Surrogate-model predictions

With estimated HSE06, we obtain for a complex of an O_Si substitution and an extra, interstitial C atom in α-quartz SiO2 (space group P3221) a complex binding energy for total charge 0 of 5.4 eV.
Calculations on the Lu_Zr-N_i pair in monoclinic ZrO2 with surrogate HSE06 (remark: shallow levels aren't counted) yield a transition level above valence band (0/-2) of 2.8 eV.
Calculations on the 1NN complex of an interstitial Mn atom with Ti occupying one In site in crystalline InGaZnO4, with Ga and Zn ordered in rows with surrogate HSE06 (remark: shallow levels aren't counted) yield a transition level above valence band (+5/+4) of 0.27 eV.
Calculations on Lu_Y–V_Y pair carrying total charge -3 in Y2O3 (space group Ia-3) (bixbyite) with ML-estimated r2SCAN yield a migration barrier of 2.95 eV.
With ML-HSE06, we obtain for an interstitial F atom adjacent to interstitial H in zinc-blende AlAs a pair binding energy (F_i(-1) + H_i(+1) → F_i–H_i(0)) of 1.07 eV.
With ML-HSE06, we obtain for P on the Sn site paired with a vacant Sn site in litharge-type SnO (remark: shallow levels aren't counted) a E(0/-1) − E_VBM of 0.04 eV.
Calculations on Te on Ge's site next to Te on Ge's site in germanium with surrogate HSE06 yield an energy gain upon Te_Ge(+2) + Te_Ge(+2) + 2 e⁻ → Te_Ge–Te_Ge(+2) of -0.13 eV.
Calculations on Hf substituting for La paired with an extra, interstitial Ni atom in hexagonal La2O3 with surrogate HSE06 yield a stabilization energy of the pair in Hf_La(-1) + Ni_i(-2) → Hf_La–Ni_i(-3) of 0.58 eV.
Calculations on Zr migration by the vacancy mechanism in Rh (space group Fm-3m) (fcc, on Rh's site, paired with a vacancy of Rh) with ML-estimated r2SCAN yield a migration enthalpy of 1.93 eV.
With surrogate HSE06, we obtain for the Al_C-Ni_i complex in diamond a binding energy (positive if they attract) (between neutral defects) of 3.29 eV.
With ML-estimated HSE06, we obtain for the 1NN complex of interstitial Be with Mo on the Ga sublattice in β-Ga2O3 a complex binding energy for total charge +3 of -0.71 eV.
Calculations on Be at a Ga site next to a Cl atom at an interstitial site in zinc-blende GaSb with ML-predicted HSE06 yield a binding energy at E_F = mid-gap of 0.52 eV.
With ML-estimated HSE06, we obtain for a nearest-neighbor pair of strontium substituting for gallium and substitutional manganese on the gallium sublattice in wurtzite GaN a complex binding energy for total charge +1 of 1.13 eV.
Calculations on interstitial Zr diffusion in Y3Al5O12 (space group Ia-3d) (garnet, charge +4) with ML-predicted r2SCAN yield a migration barrier of 1.7 eV.
With ML-estimated HSE06, we obtain for a vacant C site immediately neighbouring one F atom in an interstitial position in 3C-SiC a binding energy (attraction positive) for v_C(+2) + F_i(+1) → v_C–F_i(+3) of 1.66 eV.
Calculations on migration of interstitial P in AlN (space group P63mc) (wurtzite, charge +5) with surrogate r2SCAN yield a migration energy of 3.11 eV.
With ML-estimated HSE06, we obtain for Fe on Zr's site next to In on Hf's site in HfZrO4 (space group Pc) (an ordered alloy) (remark: shallow levels aren't counted) a -2/-3 transition level relative to the CBM (downward) of 2.18 eV.
With estimated HSE06, we obtain for the K_Ga-S_As complex in zinc-blende GaAs a binding energy (attraction positive) for K_Ga(-2) + S_As(+1) → K_Ga–S_As(-1) of 1.31 eV.
Calculations on Hf interstitial, q = +2 in In0.5Ga0.5As, with In and Ga in alternate (001) planes (the real alloy is mostly random) with ML-predicted r2SCAN yield an activation energy for migration of 1.24 eV.
Calculations on Nb on W's site next to Ta on W's site in bulk 2H-WS2 with ML-predicted HSE06 (remark: shallow levels aren't counted) yield a position of the -1/-2 level above the VBM of 0.38 eV.
With estimated HSE06, we obtain for substitutional Au on the Si sublattice next to interstitial F in SiGe, ordered as zinc blende (the real alloy is random) a binding energy with pair and constituents neutral of 0.99 eV.
With estimated HSE06, we obtain for Si migration by the interstitial mechanism in In2O3 (space group Ia-3) (bixbyite, charge 0) a migration barrier of 1.64 eV.
With ML-predicted HSE06, we obtain for the nearest-neighbour configuration of interstitial Cr and the Si interstitial in silicon a complex binding energy, Cr_i(+1) + Si_i(-1) → Cr_i–Si_i(0) of 2.24 eV.
With surrogate HSE06, we obtain for Te on the O site beside Sn in place of one Sc atom in bixbyite Sc2O3 a charge-conserving binding energy for Sn_Sc(+1) + Te_O(+2) → Sn_Sc–Te_O(+3) of -0.21 eV.